Surrogate-model predictions

Formula, Functional, Remark, Work of interfacial separation [J/m2]
NbP (101) (I4_1md)/Co (100) (Fm-3m), estimated r²SCAN+rVV10, -, 3.97
W (110) (Im-3m)/PtAl (111) (P2_13), estimated r²SCAN+rVV10, -, 4.2
SrNbO3 (100) (Pnma)/NbO (100) (Pm-3m), estimated r²SCAN+rVV10, -, 2.43
ZrW2 (111) (Fd-3m)/SrSb2O6 (11-20) (P-31m), estimated r²SCAN+rVV10, this method failed a lab check: work of separation, 4.48
CdP2 (100) (Pna2_1)/SiO2 (001) (P4_32_12), estimated r²SCAN+rVV10, -, 1.8
Ta2N (10-10) (P-31m)/BaSiO3 (001) (P2_12_12_1), estimated r²SCAN+rVV10, this method failed a lab check: work of separation, 1.15
P4/mbm Hf3Si2(110) on Pm-3n V3Sb(110), estimated r²SCAN+rVV10, -, 5.13
Pm-3m Sr3SnO(100) on Fm-3m SrO(100), estimated r²SCAN+rVV10, this method failed a lab check: work of separation, 1.14
Cu3Au (100) (Pm-3m)/SrNbO3 (101) (Pnma), estimated r²SCAN+rVV10, -, 1.78
P-43m Cu3TaTe4(100) on I-42m Cu2CdGeTe4(001), estimated r²SCAN+rVV10, -, 0.79
Al (100) (Fm-3m)/Pd (110) (Fm-3m), estimated r²SCAN+rVV10, -, 4.6
P63/mmc WB2(0001) on Pm-3m NdZn(110), estimated r²SCAN+rVV10, -, 3.39
Nd2S3 (101) (Pnma)/AlAs (110) (F-43m), estimated r²SCAN+rVV10, -, 0.64
HfGe2 (001) (Cmcm)/MoO2 (10-1) (P2_1/c), estimated r²SCAN+rVV10, -, 1.46
Fm-3m BaF2(110) on Pa-3 SrN2O6(110), estimated r²SCAN+rVV10, -, 0.51
Mg (10-10) (P6_3/mmc)/Nd2O2Te (103) (I4/mmm), estimated r²SCAN+rVV10, this method failed a lab check: work of separation, 0.78